According to ML-r2SCAN+rVV10, Pd(001) bonded to Sr-terminated SrHfO3(101) (orthorhombic perovskite structure) (remark: this method failed a lab check) has an interface separation energy of 1.31 J m⁻².

According to ML-r2SCAN+rVV10, CuZn(110) bonded to YAlO3(100) (orthorhombic perovskite structure) (remark: this method failed a lab check) has an interface separation energy of 1.12 J m⁻².

According to ML-r2SCAN+rVV10, Sn(100) bonded to BaSO4(001) (baryte structure) (remark: this method failed a lab check) has an interface separation energy of 0.31 J m⁻².

At the ML-r2SCAN+rVV10 level, Hf(0001) on SrMoO3(110) (cubic perovskite structure) (remark: this method failed a lab check) shows an interface separation energy of 3.48 J m⁻².

According to ML-r2SCAN+rVV10, Nb(110) bonded to Zr-terminated SrZrO3(010) (orthorhombic perovskite structure) (remark: this method failed a lab check) has an interface separation energy of 1.81 J m⁻².

At the ML-r2SCAN+rVV10 level, Mg(0001) bonded to WO3(010) (monoclinic tungsten trioxide structure) (remark: this method failed a lab check) shows an interface separation energy of 2.16 J m⁻².

According to ML-r2SCAN+rVV10, AgMg(110) bonded to WSi2(110) (molybdenum disilicide structure) (remark: this method failed a lab check) has an interface separation energy of 2.27 J m⁻².

According to ML-r2SCAN+rVV10, Sn(100) on C(111) (diamond structure) (remark: this method failed a lab check) has an interface separation energy of 0.54 J m⁻².

According to ML-r2SCAN+rVV10, V(110) bonded to Mo-terminated MoC(0001) (tungsten carbide structure) (remark: this method failed a lab check) has an interface separation energy of 5.40 J m⁻².

At the ML-r2SCAN+rVV10 level, Al(001) bonded to PdCoO2(01−12) (delafossite structure) (remark: this method failed a lab check) shows an interface separation energy of 2.88 J m⁻².

According to ML-r2SCAN+rVV10, Cu(001) on Zr-ended SrZrO3(101) (orthorhombic perovskite structure) (remark: this method failed a lab check) has an interface separation energy of 1.32 J m⁻².

At the ML-r2SCAN+rVV10 level, Na(110) bonded to Mo-terminated MoC(0001) (tungsten carbide structure) (remark: this method failed a lab check) shows an interface separation energy of 1.30 J m⁻².

According to ML-r2SCAN+rVV10, Nb(110) on TaSi2(10−11) (C40 structure) (remark: this method failed a lab check) has an interface separation energy of 4.13 J m⁻².

According to ML-r2SCAN+rVV10, Cu(001) bonded to Mo2C(111) (ζ-Fe2N structure) (remark: this method failed a lab check) has an interface separation energy of 3.22 J m⁻².

At the ML-r2SCAN+rVV10 level, K(110) on LaPO4(010) (monazite structure) (remark: this method failed a lab check) shows an interface separation energy of 0.37 J m⁻².

According to ML-r2SCAN+rVV10, Au(001) on AlPO4(10−12) (berlinite structure) (remark: this method failed a lab check) has an interface separation energy of 0.43 J m⁻².

According to ML-r2SCAN+rVV10, W(110) bonded to Pd2Si(11−21) (Fe2P structure) (remark: this method failed a lab check) has an interface separation energy of 4.14 J m⁻².

At the ML-r2SCAN+rVV10 level, Li(110) on Pd2Si(0001) (Fe2P structure) (remark: this method failed a lab check) shows an interface separation energy of 2.33 J m⁻².

At the ML-r2SCAN+rVV10 level, Au(111) bonded to Sc2O3(110) (bixbyite structure) (remark: this method failed a lab check) shows an interface separation energy of 0.87 J m⁻².

At the ML-r2SCAN+rVV10 level, Au(001) bonded to Mo-terminated Mo2B(001) (CuAl2 structure) (remark: this method failed a lab check) shows an interface separation energy of 3.93 J m⁻².

According to ML-r2SCAN+rVV10, Al3Sc(111) bonded to TaN-terminated Ta2N(10−11) (ε-Fe2N structure) (remark: this method failed a lab check) has an interface separation energy of 2.53 J m⁻².

According to ML-r2SCAN+rVV10, Cu(111) bonded to ReO3(110) (rhenium trioxide structure) (remark: this method failed a lab check) has an interface separation energy of 0.92 J m⁻².

According to ML-r2SCAN+rVV10, Na(110) bonded to W2B(101) (CuAl2 structure) (remark: this method failed a lab check) has an interface separation energy of 1.57 J m⁻².

At the ML-r2SCAN+rVV10 level, Bi(0001) bonded to MoO2(010) (tugarinovite structure) (remark: this method failed a lab check) shows an interface separation energy of 0.37 J m⁻².